* hexagonal O8Pt3Rh (#186): ML-r²SCAN (remark: without LO-TO splitting) ω_max(Γ) 657 cm⁻¹
* trigonal Ca4O9Ta2 (#165): ML-r²SCAN (remark: without LO-TO splitting) ω_max(Γ) 775 cm⁻¹
* VAgF6 (R-3): ML-r²SCAN (remark: without LO-TO splitting) ω_max(Γ) 666 cm⁻¹
* orthorhombic Cr8Mo3O18Se6W (#29): ML-r²SCAN (remark: without LO-TO splitting) ω_max(Γ) 753 cm⁻¹